Estimates, from a fitted model

For each compound: ML-estimated bandgap [eV]; ML-estimated melting temperature T_m [kelvin]
AlCaGeH (space group #156) 0.74 1100
BeK4Cl6 7.53 810
Li1.11Cu0.89ZnSnS4 1.91 1200
CuVRb2O4 1.95 1300
CaSi0.1Ge0.9O3 4.87 1700
BaLiScF6 8.93 1100
Cd6EuSr2Sb6 0.36 1100
ZnLuYO4 4.62 2200